Estimates for ideal, clean interfaces

formula	functional	remark	work of separation (WoS) [J/m2]
Pt(001) bonded to Si-terminated RuSi(111) (caesium chloride type)	ML-r2SCAN+rVV10	this method has passed no lab check, and failed one on pairs that react	4.6